| formula | functional | remark | conduction band offset of In0.5625Al0.4375As with respect to CdS [eV] |
|---|---|---|---|
| CdS/In0.5625Al0.4375As on InP(001) | ML-HSE06 + spin-orbit coupling | this method failed a lab check | 0.4 |